compound; symmetry; functional; ε_2 at 0.5 eV excluding the intraband (Drude) term
Ca2PtRu5; No. 63; ML-DFT (r2SCAN); 80
ErOs4Sb12; No. 204; ML-DFT (r2SCAN); 19
Sr2Cr6B4Pd; No. 186; ML-DFT (r2SCAN); 43
NiPd6Tl; No. 123; ML-DFT (r2SCAN); 93
Ti16Nb5Si2N14; No. 12; ML-DFT (r2SCAN); 97
AgPtTe2; R-3m; ML-DFT (r2SCAN); 30
TiNiSn2; No. 63; ML-DFT (r2SCAN); 53
La2InO; No. 166; ML-r2SCAN+rVV10; 37
B5Rh4Pt; No. 123; ML-DFT (r2SCAN); 42
MoNiGe; No. 46; ML-DFT (r2SCAN); 73
La3Ge2Si2; No. 12; ML-DFT (r2SCAN); 38
Zr16Co3NiRh2; No. 44; ML-DFT (r2SCAN); 92
CaMg2Bi12Pd18; No. 139; ML-DFT (r2SCAN); 97
Nb3Ir3RuRh; No. 123; ML-DFT (r2SCAN); 72
Zr2PtSe6; C2/m; ML-r2SCAN+rVV10; 2.6
HgNiO3; No. 167; ML-DFT (r2SCAN); 22
Er3Pd7Al4; C2/m; ML-DFT (r2SCAN); 86
RhPt4Cu2; R-3m; ML-DFT (r2SCAN); 133
Ce8SiAs3Te4; No. 166; ML-r2SCAN+rVV10; 16
Y5Pt4Cu; No. 123; ML-DFT (r2SCAN); 35
Zr6GeAs3Si2; C2/m; ML-DFT (r2SCAN); 30
RhGe2Al; No. 63; ML-DFT (r2SCAN); 26
Ca8Mg8PdPt4O; R-3m; ML-DFT (r2SCAN); 86
GaAu4Al2; No. 194; ML-DFT (r2SCAN); 75
BaMgCuAl; R3m; ML-r2SCAN+rVV10; 44
Fe2Mo3Ru; No. 141; ML-DFT (r2SCAN); 120
CaY2Ag3; No. 164; ML-DFT (r2SCAN); 96
Hf2Ti4Pd3C3; No. 187; ML-DFT (r2SCAN); 75
Y2ZnRh4Sn3; P-4m2; ML-DFT (r2SCAN); 75
RuIr2Au; P4/mmm; ML-DFT (r2SCAN); 160
Pd8Au2Tl; No. 12; ML-DFT (r2SCAN); 93
Nb6Cr5Sc; No. 71; ML-DFT (r2SCAN); 81